Machine-learning estimates

With ML-HSE06 with spin–orbit coupling, we obtain for CdS0.3125Te0.6875/CdTe on CdTe(110) (remark: this method failed a lab check) a VBM of CdS₀.₃₁₂₅Te₀.₆₈₇₅ relative to CdTe of -0.11 eV.
With ML-HSE06 with spin–orbit coupling, we obtain for In₀.₅₆₂₅Al₀.₄₃₇₅As₀.₈₇₅Sb₀.₁₂₅/In₀.₈₁₂₅Al₀.₁₈₇₅As on a (001) GaAs substrate (remark: this method failed a lab check) a VBM of In₀.₅₆₂₅Al₀.₄₃₇₅As₀.₈₇₅Sb₀.₁₂₅ relative to In₀.₈₁₂₅Al₀.₁₈₇₅As of 0.03 eV.
With ML-HSE06 with spin–orbit coupling, we obtain for In0.75Ga0.25P/AlAs on AlP(001) (remark: this method failed a lab check) a VBM of In₀.₇₅Ga₀.₂₅P relative to AlAs of 0.18 eV.
With ML-HSE06 with spin–orbit coupling, we obtain for InAs/Al0.4375Ga0.5625As0.25Sb0.75 on GaSb(110) (remark: this method failed a lab check) a VBM of InAs relative to Al₀.₄₃₇₅Ga₀.₅₆₂₅As₀.₂₅Sb₀.₇₅ of -0.36 eV.
Calculations on zinc telluride/Zn₀.₇₅Mg₀.₂₅Te on a (001) CdTe substrate with ML-HSE06 with spin–orbit coupling (remark: this method failed a lab check) yield a VBM of ZnTe relative to Zn₀.₇₅Mg₀.₂₅Te of 0.21 eV.
Calculations on GaAs₀.₃₁₂₅Sb₀.₆₈₇₅/germanium on a (001) Si₀.₅₉Ge₀.₄₁ substrate with ML-HSE06 with spin–orbit coupling (remark: this method failed a lab check) yield a VBM of GaAs₀.₃₁₂₅Sb₀.₆₈₇₅ relative to Ge of 0.23 eV.
With ML-HSE06 with spin–orbit coupling, we obtain for Hg₀.₄₃₇₅Mg₀.₅₆₂₅Te/In₀.₁₈₇₅Al₀.₈₁₂₅Sb on a (110) MgTe substrate (remark: this method failed a lab check) a VBM of Hg₀.₄₃₇₅Mg₀.₅₆₂₅Te relative to In₀.₁₈₇₅Al₀.₈₁₂₅Sb of -0.62 eV.
With ML-HSE06 with spin–orbit coupling, we obtain for indium arsenide/GaAs₀.₆₂₅P₀.₃₇₅ on a (001) InP substrate (remark: this method failed a lab check) a VBM of InAs relative to GaAs₀.₆₂₅P₀.₃₇₅ of 0.06 eV.